These calculated values have been blurred a little, so none is exact

germanium-I, C_Ge–C_Ge center by approximate HSE → (0/−1) level's depth below the conduction band minimum 0.62 eV
wurtzite AlN (space group P63mc), Zr on Al's site next to a vacancy of Al by approximate HSE (remark: at or just beyond a band edge in HSE06) → (−2/−3) level's depth below the conduction band minimum -0.18 eV
rutile GeO2 (space group P42/mnm), vacancy of O next to interstitial H by approximate HSE (remark: the atom fills the vacancy; at or just beyond a band edge in HSE06) → (+1/−1) level's depth below the conduction band minimum 0.04 eV
baddeleyite (zirconia), point defect Ta_Zr by approximate HSE → (+1/0) level's depth below the conduction band minimum 1.09 eV
o-hafnium oxide (space group Pca21), La_Hf–N_O center by approximate HSE → (0/−2) level's depth below the conduction band minimum 3.96 eV
alpha-quartz SiO2 (space group P3221), As on Si's site next to a vacancy of O by approximate HSE → (0/−1) level's depth below the conduction band minimum 2.16 eV
α-Al2O3 (space group R-3c), N on O's site next to a vacancy of O by approximate HSE → (+2/+1) level's depth below the conduction band minimum 6.55 eV
InGaZnO4 (space group P2/m), Sn on Ga's site next to Zn on Ga's site, an ordered alloy by approximate HSE → (+1/0) level's depth below the conduction band minimum 2.64 eV
zinc-blende CdTe (space group F-43m), As on Te's site next to a vacancy of Cd by approximate HSE (remark: As_Te–v_Cd(+2) can rearrange into a lower defect; the host may rearrange around As_Te–v_Cd(-1); As_Te–v_Cd can rearrange into a lower defect) → (+2/−1) level's depth below the conduction band minimum 0.89 eV
c-silicon, Pt_Si–Sn_Si center by approximate HSE → (0/−1) level's depth below the conduction band minimum -0.04 eV
wurtzite zinc oxide (space group P63mc), Ag_Zn–Sn_Zn center by approximate HSE (remark: at or just beyond a band edge in HSE06) → (+1/0) level's depth below the conduction band minimum 0.28 eV
bixbyite In2O3 (space group Ia-3), Hf on In's site next to a vacancy of In by approximate HSE (remark: the host may rearrange around Hf_In–v_In(+1)) → (+1/−2) level's depth below the conduction band minimum 0.51 eV
4H-SiC (space group P63mc), N on C's site next to a vacancy of Si by approximate HSE (remark: N_C–v_Si can rearrange into a lower defect) → (0/−1) level's depth below the conduction band minimum 1.79 eV